## (010) Hf3Sn7O20 surface (Cmmm)
ML-r2SCAN results
valence band maximum below the vacuum level: 7.61 eV